Estimated by a model fitted to DFT

With ML-r2SCAN+rVV10, we obtain for the AlAs(110)/trigonal Si<sub>3</sub>N<sub>4</sub>(10-10) interface an interfacial work of separation of 1.88 J m-2.